Estimates for ideal, clean interfaces

* hexagonal NbB₂ (0001) on a rhombohedral Al₂O₃ (011̄2) substrate: ML-predicted r2SCAN+rVV10 (remark: this method failed a lab check: work of separation) interface separation energy 2.3 J m⁻²
* hexagonal NbN (101̄2) on a cubic TiCoSb (100) substrate: ML-predicted r2SCAN+rVV10 (remark: this method failed a lab check: work of separation) interface separation energy 3.72 J m⁻²
* hexagonal Zr₅Al₃C (0001) on a cubic V (111) substrate: ML-predicted r2SCAN+rVV10 interface separation energy 3.93 J m⁻²
* orthorhombic Cu₃Sn (100) on a cubic ZnS (110) substrate: ML-predicted r2SCAN+rVV10 (remark: this method failed a lab check: work of separation) interface separation energy 0.79 J m⁻²
* cubic Au (100) on a tetragonal Sr₂Nb₅O₉ (001) substrate: ML-predicted r2SCAN+rVV10 interface separation energy 1.72 J m⁻²
* orthorhombic Ca₂SiO₄ (100) on a tetragonal GeO₂ (101) substrate: ML-predicted r2SCAN+rVV10 interface separation energy 0.55 J m⁻²
* cubic YSb (100) on a rhombohedral Ti₈C₅ (011̄2) substrate: ML-predicted r2SCAN+rVV10 interface separation energy 2.03 J m⁻²
* orthorhombic Nb₅B₆ (010) on an orthorhombic KAuO₂ (011) substrate: ML-predicted r2SCAN+rVV10 (remark: this method failed a lab check: work of separation) interface separation energy 4.55 J m⁻²
* cubic PdSb₂ (111) on a hexagonal Ti₃AlC₂ (0001) substrate: ML-predicted r2SCAN+rVV10 interface separation energy 3.37 J m⁻²
* Pm-3m SrHg(100) on P63/mmc Mg(0001): ML-predicted r2SCAN+rVV10 interface separation energy 1.49 J m⁻²
* I41/amd WB(001) on Fd-3m Ti2C(100): ML-predicted r2SCAN+rVV10 interface separation energy 4.76 J m⁻²
* cubic Ta (110) on a cubic YAg (110) substrate: ML-predicted r2SCAN+rVV10 interface separation energy 2.96 J m⁻²
* tetragonal KN₃ (112) on a hexagonal WSe₂ (0001) substrate: ML-predicted r2SCAN+rVV10 interface separation energy 0.27 J m⁻²
* I-42d CuGaSe2(103) on R-3c InF3(01-12): ML-predicted r2SCAN+rVV10 interface separation energy 0.81 J m⁻²
* Pmmn Ag3Sn(100) on F-43m NiMnSb(110): ML-predicted r2SCAN+rVV10 interface separation energy 1.78 J m⁻²
* orthorhombic SrSn (001) on a tetragonal WB (001) substrate: ML-predicted r2SCAN+rVV10 interface separation energy 1.84 J m⁻²
* monoclinic CuAl (101̄) on a tetragonal Pd₄Se (100) substrate: ML-predicted r2SCAN+rVV10 interface separation energy 4.21 J m⁻²
* P63/mmc Cr2AlC(0001) on P63/mcm Ta5N6(0001): ML-predicted r2SCAN+rVV10 interface separation energy 2.78 J m⁻²
* P3121 GeO2(01-11) on I-43d Bi4Si3O12(110): ML-predicted r2SCAN+rVV10 interface separation energy 1.59 J m⁻²
* P4/mbm Ta3B2(100) on Pnma ZrPtGe(001): ML-predicted r2SCAN+rVV10 interface separation energy 3.7 J m⁻²
* I4/mmm WSi2(101) on Cmcm YSi(111): ML-predicted r2SCAN+rVV10 interface separation energy 2.34 J m⁻²
* trigonal PdTe₂ (0001) on a cubic NiAl (110) substrate: ML-predicted r2SCAN+rVV10 interface separation energy 1.35 J m⁻²
* monoclinic Pd₅B₂ (100) on an orthorhombic Ni₂Ge (001) substrate: ML-predicted r2SCAN+rVV10 interface separation energy 3.5 J m⁻²
* cubic TmTl (100) on an orthorhombic MgTi₂O₅ (110) substrate: ML-predicted r2SCAN+rVV10 (remark: this method failed a lab check: work of separation) interface separation energy 2.47 J m⁻²
* hexagonal LaCu₂ (0001) on a monoclinic LuNbO₄ (010) substrate: ML-predicted r2SCAN+rVV10 (remark: this method failed a lab check: work of separation) interface separation energy 1.2 J m⁻²
* Im-3m Cs(111) on Im-3m Li(110): ML-predicted r2SCAN+rVV10 interface separation energy 0.31 J m⁻²
* Pm-3m HoTl(110) on Fd-3m La2Hf2O7(110): ML-predicted r2SCAN+rVV10 (remark: this method failed a lab check: work of separation) interface separation energy 1.21 J m⁻²
* tetragonal BaWO₄ (001) on an orthorhombic SiS₂ (110) substrate: ML-predicted r2SCAN+rVV10 interface separation energy 0.23 J m⁻²
* rhombohedral PdCoO₂ (0001) on a hexagonal Zr₅Al₃C (0001) substrate: ML-predicted r2SCAN+rVV10 interface separation energy 5.33 J m⁻²
* cubic YbHg (110) on an orthorhombic Ti₂Se (100) substrate: ML-predicted r2SCAN+rVV10 interface separation energy 2.01 J m⁻²
* hexagonal LaGa₂ (101̄1) on a tetragonal CuInSe₂ (110) substrate: ML-predicted r2SCAN+rVV10 (remark: this method failed a lab check: work of separation) interface separation energy 1.34 J m⁻²
* rhombohedral LaCuO₃ (011̄2) on a tetragonal Pd₄Se (001) substrate: ML-predicted r2SCAN+rVV10 interface separation energy 2.45 J m⁻²